PdAg4Mg2 [Cmmm, No. 65]; ML-r2SCAN meta-GGA; root-mean-square Fermi velocity 10.1 ×10⁵ m/s
Ag6Mn5Cs9Te6O9 [Cm, No. 8]; ML-r²SCAN+U; shear sound velocity 1.50 km/s
GaMgPd2Y [P4/nmm, No. 129]; ML-r2SCAN meta-GGA; intensity reflection coefficient at 550 nm 59.8 %
TlInBr4 [C2/c, No. 15]; ML-r²SCAN+rVV10; density of states effective mass of holes 3.22 mₑ
Fe2Sr2GeO7 [P21, No. 4]; ML-HSE06 hybrid DFT; optical polarizability 18.9 Å³ per formula unit
SrMgSn [P4/nmm]; ML-r2SCAN meta-GGA; stiffness matrix element C13 20 GPa
Pd3IrB2 [C2/m, No. 12]; ML-r2SCAN meta-GGA; imaginary part of the dielectric function at 633 nm 17.5
Sc3Te2O [P63/mmc, No. 194]; ML-r2SCAN meta-GGA; magnetic moment per atom 0.001 μB per atom
LaYPd4Ga2 [C2]; ML-r2SCAN meta-GGA; interband contribution to ε2 at 5 eV 6.98
MnCu3S4 [P-43m, No. 215]; ML-r2SCAN meta-GGA; transport spin polarization Pt 99 %
ZnAg2SiS4 [P1, No. 1]; ML-r²SCANh, of the electrons alone, at long wavelengths; optical refractive index 2.35
Sr2CsI5 [P21/c, No. 14]; ML-r²SCAN+rVV10; zero-point vibrational energy 13.4 meV/atom
Ga4GeAs2S [Pbcn], at 300 K; ML-r²SCAN+rVV10; lattice contribution to the thermal conductivity with 100 nm grains 5.2 W m-1 K-1
MnCaSbGe2 [I-4m2, No. 119]; ML-r2SCAN meta-GGA; stiffness matrix element C13 41 GPa
yttrium orthovanadate [P1, No. 1]; ML-HSE06 hybrid DFT; birefringence 0.127
Sm3Y5O12 [I-43m]; ML-HSE06 hybrid DFT; birefringence 0.000